Output of a DFT surrogate.

[ML-r²SCAN] TmCuGe [P63/mmc] (remark: probably metallic, and in good metals electrons carry most of the heat): minimum phonon thermal conductivity = 0.776 W/m·K